Rough figures, taken from calculations and perturbed at random.

Estimated upper bound on the migration barrier (in all three dimensions) for vanadium migration by the interstitial mechanism in Al2O3 (R-3c, corundum, charge +2, unpaired electrons: 3) (approximate r2SCAN): 3.38 eV.
The segregation energy (from the interior of Si0.5Ge0.5) obtained with approximate r2SCAN for Li as an interstitial at the interface of Si0.5Ge0.5 on Si(111) (0.65×10¹⁴ per cm²) (remark: the alloy is an ordered stand-in) is about -0.03 eV.
If approximate r2SCAN+rVV10 with HSE06 band edges is used for a Cu$_3$VS$_4$(110) (P$\bar{4}$3m)/GeSe(001) (Pnma) heterostructure, the resulting valence offset (film less substrate) is about 0.00 eV.
For Hf hopping between interstitial positions in BeO (#186, wurtzite, +2 charge state), the upper bound on the migration barrier (in all three dimensions) expected from approximate r2SCAN is 2.30 eV.
As for the Se-on-As substitutional defect at the interface of In$_{0.5}$Al$_{0.5}$As on (001)-oriented In$_{0.5}$Ga$_{0.5}$As (areal density 1.44 × 10¹⁴ cm⁻²), the energy relative to the main interface site (in place of As, in the first atomic layer of In0.5Ga0.5As) with approximate HSE06 comes out at -0.04 eV.
Here the segregation energy (from the interior of InP) for N substituting for As or P at the In$_{0.5}$Ga$_{0.5}$As/InP(001) interface (areal density 0.72 × 10¹⁴ cm⁻²) is given by approximate r2SCAN as -0.01 eV.
What does approximate HSE06 + spin-orbit coupling give for the shift of the electron barrier of S substituting for Si in atomic plane 4 of the interface between amorphous Ti$_{0.33}$(Si,Ge)0.67 and Si$_{0.5}$Ge$_{0.5}$ (site 1, coordinated by 1 Ge and 3 Si, sample 4)? about -0.5 eV.
This section concerns Pb substituting for Ge or Si at the Si/Si$_{0.75}$Ge$_{0.25}$(001) interface (areal density 0.83 × 10¹⁴ cm⁻²) (remark: the alloy is an ordered stand-in), whose shift of the band offsets (Si less Si0.75Ge0.25) in approximate r2SCAN is 0.0 eV.
The entry for the Si$_{0.75}$Ge$_{0.25}$/Si$_{0.625}$Ge$_{0.375}$ heterojunction, strained to Si$_{0.75}$Ge$_{0.25}$ (001) records the approximate HSE06 + spin-orbit coupling electron barrier from the first layer into the second as about 0.2 eV.
